# Surrogate-model predictions for possibly hypothetical materials (not first-principles results)

[an ML model of a learned potential] glassy Al22.2Ge18.1O40N19.7: density = 3.52 g/cm3
[an ML model of a learned potential] glassy germanium-arsenic-sulfur (37 at.% Ge, 6 at.% As and 57 at.% S): density = 3.15 g/cm3
[an ML model of a learned potential] glassy Ti20.3Mg16.3Sr3.2O60.2: density = 4.01 g/cm3
[an ML model of a learned potential] amorphous Sb94Hf6 oxynitride with 23% N: density = 5.21 g/cm3
[an ML model of a learned potential] glassy Si31.2Ti5.9O40.3N22.6: density = 2.74 g/cm3
[an ML model of a learned potential] amorphous As64Ga9S23Se4: density = 4.13 g/cm3
[an ML model of a learned potential] amorphous Al52Te48 oxynitride with 12% N: density = 4.04 g/cm3
[an ML model of a learned potential] glassy gallium-antimony-tellurium-sulfur (8 at.% Ga, 13 at.% Sb, 22 at.% Te and 57 at.% S): density = 4.03 g/cm3
[an ML model of a learned potential] glassy Si26.1Ta9.6O40.5N23.8: density = 4.17 g/cm3
[an ML model of a learned potential] glassy arsenic-antimony-sulfur (23 at.% As, 9 at.% Sb and 68 at.% S): density = 3.04 g/cm3
[an ML model of a learned potential] glassy Mg22.4Ge18.4O59.2: density = 3.45 g/cm3
[an ML model of a learned potential] amorphous Ge23Si14Ga9S46Se8: density = 3.02 g/cm3
[an ML model of a learned potential] glassy germanium-tellurium-sulfur (28 at.% Ge, 39 at.% Te and 33 at.% S): density = 4.17 g/cm3
[an ML model of a learned potential] amorphous Al67Si17Y16 oxide: density = 3.22 g/cm3
[an ML model of a learned potential] glassy Si24.7Sr12.7Ti2.4O47N13.2: density = 3.29 g/cm3
[an ML model of a learned potential] amorphous Al44Si29Ta27 oxide: density = 3.98 g/cm3
[an ML model of a learned potential] amorphous Si50Y40Ta10 oxide: density = 4.10 g/cm3
[an ML model of a learned potential] amorphous Sb54Al39Ta7 oxide: density = 4.30 g/cm3
[an ML model of a learned potential] amorphous Sr54Ti26Si20 oxide: density = 4.03 g/cm3
[an ML model of a learned potential] amorphous As35Te57Se8: density = 5.34 g/cm3
[an ML model of a learned potential] glassy antimony-tellurium-selenium-sulfur (15 at.% Sb, 50 at.% Te, 20 at.% Se and 15 at.% S): density = 5.22 g/cm3
[an ML model of a learned potential] glassy Ga33.6Sc6.4O60: density = 4.23 g/cm3
[an ML model of a learned potential] glassy silicon-tellurium-sulfur (11 at.% Si, 58 at.% Te and 31 at.% S): density = 4.43 g/cm3
[an ML model of a learned potential] amorphous Sr63Mg37 oxynitride with 10% N: density = 3.93 g/cm3